Surrogate-model predictions for possibly hypothetical materials

We ran ML-DFT-r2SCAN on monoclinic K$_3$Pb(HF$_2$)F$_6$ (#15) and found that its hole density of states mass is 21.2 m_e.
When hexagonal Ca$_3$Zr$_3$O$_6$(BO$_3$)$_2$ (#189) is calculated with ML-DFT-r2SCAN, the hole density of states mass is 7.2 m_e.
When triclinic C$_4$H$_{12}$N$_4$O$_7$Zn (#2) is calculated with ML-r2SCAN+rVV10, the hole density of states mass is 11.9 m_e.
We ran ML-DFT-r2SCAN on Y2ZrMoO8 (I-4) and found that its hole density of states mass is 7.4 m_e.
When triclinic NaAg$_2$AsS$_4$ (#2) is calculated with ML-r2SCAN+rVV10, the hole density of states mass is 1.61 m_e.
When monoclinic Sr$_3$BiAs (#14) is calculated with ML-r2SCAN+rVV10, the hole density of states mass is 1.79 m_e.
We ran ML-r2SCAN+rVV10 on triclinic Zr$_2$Mn$_3$Te$_{12}$P$_7$S$_{12}$ (#2) and found that its hole density of states mass is 4.4 m_e.
We ran ML-r2SCAN+rVV10 on chalcopyrite In$_{0.5}$Ga$_{0.5}$Sb and found that its hole density of states mass is 0.72 m_e.
When monoclinic Sc$_3$Fe$_2$Ag$_3$P$_2$O$_{14}$ (#6) is calculated with ML-r2SCAN+U, the hole density of states mass is 6.7 m_e.
When orthorhombic LaSc$_2$AlN$_4$ (#63) is calculated with ML-r2SCAN+rVV10, the hole density of states mass is 1.28 m_e.
When triclinic MnTa$_3$(SeO$_4$)$_6$ (#1) is calculated with ML-r2SCAN+U, the hole density of states mass is 8.7 m_e.
We ran ML-DFT-r2SCAN on triclinic ordered Ag$_2$S$_{0.75}$Se$_{0.25}$ (#1) and found that its hole density of states mass is 1.63 m_e.
When triclinic IrS$_2$ (#2) is calculated with ML-r2SCAN+rVV10, the hole density of states mass is 3.10 m_e.
We ran ML-DFT-r2SCAN on rhombohedral Sr$_3$ZnTcO$_6$ (#167) and found that its hole density of states mass is 10.8 m_e.
We ran ML-r2SCAN+rVV10 on monoclinic C$_{19}$H$_{15}$N$_3$PoS (#4) and found that its hole density of states mass is 7.4 m_e.
We ran ML-r2SCAN+rVV10 on orthorhombic La$_2$NBr$_2$F (#72) and found that its hole density of states mass is 5.0 m_e.